Surrogate-model predictions

| formula | method | work of separation W<sub>sep</sub> [J/m²] |
|---|---|---|
| HfO<sub>2</sub>(110) (Fm-3m)/ZrO<sub>2</sub>(110) (Pca2<sub>1</sub>) junction | estimated r2SCAN+rVV10 | 3.77 |